Machine-learning estimates, not calculations

estimated r2SCAN+rVV10 gives Sr3GeO(100) [Pnma] on a Ba3MgNb2O9(11-20) [P-3m1] substrate an ideal work of separation of 0.96 J m-2.

estimated r2SCAN+rVV10 predicts that P-6m2 WC(10-10) on P-3m1 TiSe2(0001) has an ideal work of separation of 0.41 J m-2.

estimated r2SCAN+rVV10 gives I4/m Ti5Se4(110) on P42/mnm Ti2N(111) an ideal work of separation of 2.06 J m-2.

estimated r2SCAN+rVV10 predicts that PaN(111) [Fm-3m] on a Ti8C5(01-15) [R-3m] substrate has an ideal work of separation of 2.94 J m-2.

estimated r2SCAN+rVV10 predicts that an Ir(111) coating on Ti2N(101) (remark: this method has passed no lab check, and failed one on pairs that react) has an ideal work of separation of 4.32 J m-2.

estimated r2SCAN+rVV10 predicts that Nb2GaC(0001) [P63/mmc] on a HfMo2(110) [Fd-3m] substrate has an ideal work of separation of 4.73 J m-2.

estimated r2SCAN+rVV10 predicts that an Al3Sc(111) coating on W-terminated WC(0001) (remark: this method has passed no lab check, and failed one on pairs that react) has an ideal work of separation of 4.02 J m-2.

estimated r2SCAN+rVV10 gives PtSi(100) [Pnma] on a GeSe(100) [Pnma] substrate (remark: this method failed a lab check: work of separation) an ideal work of separation of 1.1 J m-2.